1. Li2RhF6 (P-3), (10-10) surface, from the bulk band edges: ML-r²SCAN+U ionization potential 7.74 eV
2. La3ScAs2O9 (Pnma), (001) surface, from the bulk band edges: ML-HSE06 ionization potential 5.45 eV
3. (11-20) Sn4TeSe3 surface (R3m), from the bulk band edges: ML-r²SCAN+rVV10 ionization potential 4.24 eV
4. HfP2S8 (P-4n2), (110) surface, from the bulk band edges: ML-HSE06 ionization potential 6.69 eV